Estimated by a model fitted to DFT

[ML-predicted r2SCAN+rVV10] interface between Fe(110) and KCl(110) (remark: this method failed a lab check: a work of adhesion's change between two substrates): interfacial cleavage energy = 0.63 J/m^2
[ML-predicted r2SCAN+rVV10] Ba3As2O8(0001)/IrF3(0001) interface: work of separation (WoS) = 1.34 J/m^2
[ML-predicted r2SCAN+rVV10] Rh(001) on LiGaO2(010) (β-NaFeO2 structure) (remark: this method failed a lab check: a work of adhesion's change between two substrates): interfacial cleavage energy = 1.78 J/m^2
[ML-predicted r2SCAN+rVV10] I4/mmm Gd2BiO2(103) on Pnma CuSbS2(001) (remark: this method failed a lab check: work of separation): work of separation (WoS) = 1.08 J/m^2